Neural-network predictions for materials that may not exist.

ML-r2SCAN with hybrid band edges run on a-Ta₀.₇Sn₀.₃O₁.₁₅/InGaAs₂ gate stack (remark: a learned potential made the glass; this method failed a lab check) finished: electron barrier = 1.70 eV
ML-r2SCAN with hybrid band edges run on amorphous Si0.6Nb0.4O1.6N0.4 on GaN (remark: a learned potential made the glass; this method failed a lab check) finished: electron barrier = 1.32 eV
ML-r2SCAN with hybrid band edges run on amorphous Lu0.9Si0.1O0.94N0.4 on 4H-SiC (remark: a learned potential made the glass; this method failed a lab check) finished: electron barrier = 0.00 eV
ML-r2SCAN with hybrid band edges run on amorphous Ti0.9Ga0.1O1.95 on 4H-SiC (remark: a learned potential made the glass; this method failed a lab check) finished: electron barrier = -0.34 eV
ML-r2SCAN with hybrid band edges run on a-Al₀.₅P₀.₅O₁.₂₂N₀.₅₂/GaAs gate stack (remark: a learned potential made the glass; this method failed a lab check) finished: electron barrier = 3.17 eV
ML-r2SCAN with hybrid band edges run on amorphous Zr0.7Si0.3O1.45N0.36 on monolayer WS2 (remark: a learned potential made the glass; this method failed a lab check) finished: electron barrier = 1.32 eV
ML-r2SCAN with hybrid band edges run on amorphous Ho0.6Hf0.4O1.7 on GaN (remark: a learned potential made the glass; this method failed a lab check; 4f levels left out) finished: electron barrier = 1.62 eV
ML-r2SCAN with hybrid band edges run on a-SiZrO₄/Ge gate stack (remark: a learned potential made the glass; this method failed a lab check) finished: electron barrier = 3.07 eV